Estimates, from a fitted model

Columns: ML-estimated highest phonon frequency [THz]; ML-estimated melting point [K]; ML-estimated Debye θ [K]; ML-estimated mean atomic volume [Å³]; ML-estimated shear modulus [gigapascals]
Li6CdBr8: 6.87 757 206 23 12.2
ErTi5Si8: 13.6 1922 618 15.3 103
Sr(HO)2: 118 1016 337 12.0 19.6
Na3Al3H10C3S17: 74.3 542 234 19.3 6.7
P2Sn3S8: 17.7 857 202 24 12.7
CaH4O2F2: 88.7 625 410 9.3 17.8
Cs2Sr2S4O15: 37.3 1044 271 15.7 15.4
Sr2Co0.5Ni0.5Te0.91O6: 22.5 1755 398 12.4 51